Surrogate-model predictions

ML-predicted HSE06 gives lithium substituting for gallium next to selenium replacing a phosphorus atom in 3C-GaP a fixed-charge binding energy (q = -1) of 1.23 eV.
ML-estimated HSE06 gives Al on Si's site next to O on Si's site in diamond cubic Si a E_B (neutral) of 2.31 eV.
estimated HSE06 gives the Li_Zr-Sr_Hf pair in HfZrO4 (space group Pc) (an ordered alloy) a binding energy (positive if they attract) (Fermi level at mid-gap) of -0.64 eV.
ML-predicted HSE06 predicts that the Hf_W-N_Se complex in bulk 2H-WSe2 has a binding energy for Hf_W(-1) + N_Se(0) → Hf_W–N_Se(-1) of 0.54 eV.
ML-estimated HSE06 gives the B_Mg-Hf_Mg pair in MgO (space group Fm-3m) a binding energy (positive if they attract) (Fermi level at the conduction band's bottom) of 2.2 eV.
estimated HSE06 gives the 1NN complex of a single As atom replacing Y with an extra Co atom between lattice sites in cubic Y2O3 (space group Ia-3) an association energy for As_Y(-2) + Co_i(+1) → As_Y–Co_i(-1) of 1.93 eV.
ML-predicted HSE06 predicts that the La_Al-W_Al complex in α-Al2O3 has a stabilization energy of the pair in La_Al(0) + W_Al(-3) → La_Al–W_Al(-3) of 0.79 eV.
ML-HSE06 gives a complex of a single Mn interstitial and the Y-on-C substitution at nearest-neighbour separation in 4H-SiC a neutral-state association energy of 1.73 eV.